# Surrogate-model predictions for possibly hypothetical materials (not first-principles results)

CsCdAuTe2 (Cmme); ML-hybrid DFT (HSE06); predicted electronic band gap 2.41 eV
BaCdOTe (Cmcm), (010) face; ML-r2SCAN+rVV10; ionization potential (IP) 5.60 eV
Ti6Ge5 (Ibam), Ge and Ti on each other's sites, charge: 0; ML-DFT (r2SCAN); energy required to interchange two atoms on nearby lattice sites 3.61 eV
In0.3125Ga0.6875As0.25P0.75/Zn0.5625Mg0.4375S0.3125Se0.5Te0.1875 on AlP(110); ML-HSE06+SOC (remark: this method failed a lab check); conduction band offset (Zn0.5625Mg0.4375S0.3125Se0.5Te0.1875 relative to In0.3125Ga0.6875As0.25P0.75) -0.02 eV
NiSb3O6 (Pbam), (010) face, from the bulk band edges; ML-r2SCAN+U; ionization potential (IP) 5.86 eV
CuZn(110) in contact with rock salt-structured NaCl(110); ML-r2SCAN+rVV10 (remark: this method failed a lab check); ideal work of separation (W_sep) 0.42 J/m²
SrSb2F12 (C2); ML-hybrid DFT (HSE06); predicted electronic band gap 7.36 eV
SmAsO4 (P6422); ML-DFT (r2SCAN) (remark: without LO-TO splitting); highest Γ-point phonon frequency 918 cm-1
Na2FeInO4 (I-4m2); ML-r2SCAN+U (remark: without LO-TO splitting); highest Γ-point phonon frequency 575 cm-1
AgAlTe2 (I-42d); ML-QSGW; predicted electronic band gap 2.78 eV
non-crystalline La0.4Si0.26Al0.24Ta0.1O1.73; ML-hybrid DFT (HSE06) (remark: a learned potential made the glass); predicted gap with tail states 5.50 eV
non-crystalline Se0.82Zr0.1Ag0.08; ML-r2SCAN+rVV10 (remark: a learned potential made the glass); ΔE_form -0.17 eV/atom
MgScAl3AsPt5 (P4/mmm); ML-PBEsol+SOC; room-temperature resistivity 17.8 μΩ cm
RbAlMo2O8 (P-3m1); ML-DFT (r2SCAN); effective mass of electrons 6.2 m_0
CsCuTiTe3 (I4/m); ML-r2SCAN+rVV10; Drude plasma frequency 0.55 eV
solid solution of nitrogen in rhodium at a temperature of 400 K; ML-DFT (r2SCAN); GB segregation free energy -0.96 eV